Values estimated by a neural network (not first-principles results):

When K2ThMo3O12 [C2/c] is calculated with ML-r2SCAN, the ionic permittivity is 7.6.

When TlNdMo2O8 [P4/nnc] (calculated at 300 K) is calculated with ML-r2SCAN, the lattice thermal conductivity is 1.09 W/(m K).

We ran ML-r2SCAN on MnCo20Sc2B7 [Fm-3m] and found that its Young's modulus is 265 GPa.

When Pt3Zn2Ga [P-3m1] is calculated with ML-r2SCAN, the highest plasma frequency is 7.68 eV.

We ran ML-HSE06 on TiVCuPO8 [P-1] and found that its reflectance below the gap is 0.115.

When Er2Ta3Ir15 [I4mm] is calculated with ML-r2SCAN, the elastic constant (C33) is 457 GPa.

We ran ML-r²SCAN shifted to the HSE06 gap on FrSbF6 [R-3] and found that its birefringence at 589 nm is 0.0051.

When CaYCu2Ge2 [P-3m1] is calculated with ML-r2SCAN, the colour CIELAB (L*) is 80.3.